Surrogate-model predictions for possibly hypothetical materials (not simulated directly):

Crystal  Space group  Case  Functional  Remark  Result
Ca$_3$WO$_6$  R3, rhombohedral  -  ML-DFT-r2SCAN  -  shear modulus 58 GPa
LaY2Pt2  P4/mbm  -  ML-DFT-r2SCAN  -  plasma frequency 2.9 eV
LaSc$_2$Ru  P4/mmm, tetragonal  -  ML-DFT-HSE06  -  predicted band gap 0.0 eV
Mg$_4$Rh$_5$Sn  P4/mmm, tetragonal  (100) facet  ML-DFT-r2SCAN  -  work function 4.0 eV
NbSc$_2$Rh  P4/mmm, tetragonal  -  ML-DFT-r2SCAN  -  energy of formation -0.4 eV/atom
Ca$_4$NbRuPt$_3$  R3m, rhombohedral  -  ML-DFT-r2SCAN  -  mean linear thermal expansion at 300 K 11 ppm/K
TbCa$_2$O$_4$  C2/c, monoclinic  (001) facet  ML-DFT-r2SCAN  4f levels left out  ionization energy 4.6 eV
RbSbS$_2$  P$\bar{1}$, triclinic  Cr at the Sb position (CrSb)  ML-r2SCAN+rVV10 with HSE06 band edges  further charges may be stable  transition level above valence band (0/-1) 1.6 eV